# Estimates from a network trained on simulations for materials that may not exist (not first-principles results)

ML-r2SCAN predicts that AgCu<sub>3</sub>Nb<sub>3</sub>SrTeO<sub>15</sub> [Pnma] has a hole eff. mass of 8.5 m_e.

ML-r2SCAN predicts that Ho<sub>7</sub>Cs<sub>3</sub>AtCl<sub>7</sub>O<sub>11</sub> [P-1] has a hole eff. mass of 4.3 m_e.

ML-r²SCAN+rVV10 predicts that Pb<sub>2</sub>BiVO<sub>6</sub> [P2<sub>1</sub>2<sub>1</sub>2<sub>1</sub>] has a hole eff. mass of 2.39 m_e.

ML-r2SCAN predicts that Rb4Sn4(La2O4)3F6 [P-1] has a hole eff. mass of 2.32 m_e.

ML-r²SCAN+rVV10 gives C<sub>28</sub>H<sub>24</sub>N<sub>6</sub>NiO<sub>4</sub>Mo<sub>4</sub> [P-1] a hole eff. mass of 12.9 m_e.

ML-r²SCAN+rVV10 gives OsRb<sub>2</sub>F<sub>6</sub> [I4/mmm] a hole eff. mass of 18.5 m_e.

ML-r²SCAN+rVV10 gives SrRa<sub>2</sub>Te<sub>3</sub> [P-3m1] a hole eff. mass of 0.78 m_e.

ML-r²SCAN+rVV10 gives B<sub>4</sub>As<sub>3</sub>S<sub>4</sub> [P312] a hole eff. mass of 0.80 m_e.

ML-r²SCAN+rVV10 gives C18H12O14Sc2 [P-1] a hole eff. mass of 10.6 m_e.

ML-r²SCAN+rVV10 predicts that CdBrF [Pnma] has a hole eff. mass of 1.87 m_e.

ML-r2SCAN gives TaNbO5 [Cc] a hole eff. mass of 2.84 m_e.

ML-r²SCAN+rVV10 gives Sn<sub>3</sub>CaF<sub>12</sub> [C2/m] a hole eff. mass of 3.02 m_e.

ML-HSE06 with spin-orbit coupling where it matters, averaged at 300 K, over all directions predicts that MgBAsS [R3m] has an average hole effective mass (HSE06) of 0.40 m_e.

ML-r2SCAN predicts that Hg<sub>6</sub>Ca<sub>2</sub>SrH<sub>6</sub>F<sub>6</sub> [I4/mmm] has a hole eff. mass of 0.71 m_e.

ML-r²SCAN+rVV10 gives UV<sub>2</sub>O<sub>10</sub>Se [P-1] a hole eff. mass of 4.1 m_e.

ML-r2SCAN predicts that Ca4U2ZnWO14 [P1] has a hole eff. mass of 3.7 m_e.

ML-r²SCAN+rVV10, averaged at 300 K predicts that BeCdF4 [P-62c] has a direction-averaged hole mass of 7.7 m_e.

ML-r²SCAN+rVV10 predicts that Mg<sub>7</sub>La<sub>2</sub>Sr<sub>7</sub>Te<sub>15</sub>S<sub>2</sub> [Pnma] has a hole eff. mass of 0.92 m_e.

ML-r²SCAN+rVV10 predicts that Pu<sub>2</sub>LiK<sub>3</sub>S<sub>6</sub> [C2/m] has a hole eff. mass of 3.8 m_e.

ML-r2SCAN gives cubic Sm$_{4}$PbU$_{3}$O$_{12}$ [Im$\bar{3}$m] a hole eff. mass of 11.9 m_e.

ML-r²SCAN+rVV10 gives Ge<sub>7</sub>H<sub>3</sub>Li<sub>2</sub>NO<sub>4</sub> [C2/c] a hole eff. mass of 1.24 m_e.

ML-r2SCAN predicts that Sc<sub>2</sub>Mg<sub>2</sub>LiBa<sub>6</sub>CsO<sub>12</sub> [C2/c] has a hole eff. mass of 4.4 m_e.

ML-r2SCAN predicts that Sn<sub>3</sub>Cu<sub>2</sub>Tl<sub>2</sub>S<sub>8</sub> [C2/m] has a hole eff. mass of 1.27 m_e.

ML-r²SCAN+rVV10 gives Cd<sub>3</sub>Ce<sub>4</sub>CaCs<sub>8</sub>Se<sub>16</sub> [Cc] a hole eff. mass of 4.2 m_e.

ML-r2SCAN gives IrRhAg<sub>2</sub>F<sub>8</sub> [P-1] a hole eff. mass of 5.4 m_e.

ML-r2SCAN predicts that TaBe3Al2Bi2BO13 [P21] has a hole eff. mass of 2.75 m_e.

ML-r2SCAN gives Ag<sub>2</sub>Cr<sub>6</sub>H<sub>4</sub>O<sub>21</sub> [C2/m] a hole eff. mass of 10.1 m_e.

ML-r²SCAN+U predicts that NiIn2GeO6 [R3] has a hole eff. mass of 6.0 m_e.

ML-r²SCAN+rVV10 gives RbGe<sub>2</sub>Cl<sub>5</sub> [I4/mcm] a hole eff. mass of 3.6 m_e.

ML-r²SCAN+rVV10 predicts that FeGe<sub>8</sub>H<sub>12</sub>O<sub>2</sub>S<sub>2</sub>N<sub>2</sub> [P-1] has a hole eff. mass of 6.3 m_e.

ML-r²SCAN+rVV10 gives Na6Sr3CaPa2Se12 [C2/m] a hole eff. mass of 2.24 m_e.

ML-r²SCAN+U+rVV10 predicts that Fe<sub>2</sub>FrCl<sub>7</sub> [P-1] has a hole eff. mass of 9.0 m_e.